Surrogate-model predictions

| Formula | Functional | Remark | Result |
|---|---|---|---|
| PbS(100) (Fm-3m) with an AlAs(100) (F-43m) overlayer | surrogate r²SCAN+rVV10 | - | work of interfacial separation 1.06 J m-2 |
| P2/c GdTaO4(010) on C2/c GdNbO4(010) | surrogate r²SCAN+rVV10 | - | work of interfacial separation 2.02 J m-2 |
| ZnSe(110) (F-43m) with a Sc2Te3(001) (Fddd) overlayer | surrogate r²SCAN+rVV10 | - | work of interfacial separation 0.92 J m-2 |
| GaN(110) (F-43m) with a ScF3(110) (Pm-3m) overlayer | surrogate r²SCAN+rVV10 | - | work of interfacial separation 1.49 J m-2 |
| TiTe2(0001) (P-3m1) with a HoMg(100) (Pm-3m) overlayer | surrogate r²SCAN+rVV10 | - | work of interfacial separation 1.89 J m-2 |
| Li(111) (Im-3m) with a ScNi2(111) (Fd-3m) overlayer | surrogate r²SCAN+rVV10 | - | work of interfacial separation 2.38 J m-2 |
| Zr5Ge3(10-10) (P63/mcm) with a NdCd(100) (Pm-3m) overlayer | surrogate r²SCAN+rVV10 | - | work of interfacial separation 2.79 J m-2 |
| Ca(111) on NiSi(111) (MnP structure) | surrogate r²SCAN+rVV10 | this method has passed no lab check, and failed one on pairs that react | work of separation (WoS) 2.52 J m-2 |
| CdSnAs2(110) (I-42d) with an AlSb(110) (F-43m) overlayer | surrogate r²SCAN+rVV10 | - | work of interfacial separation 1.49 J m-2 |
| Y3Ge5(001) (Fdd2) with an Ag(100) (Fm-3m) overlayer | surrogate r²SCAN+rVV10 | - | work of interfacial separation 2.13 J m-2 |
| Cu3Au(100) (Pm-3m) with a TbHg(111) (Pm-3m) overlayer | surrogate r²SCAN+rVV10 | - | work of interfacial separation 2.65 J m-2 |
| Cu2ZnSnSe4(001) (I-4) with an Al(110) (Fm-3m) overlayer | surrogate r²SCAN+rVV10 | this method failed a lab check: work of separation | work of interfacial separation 1.43 J m-2 |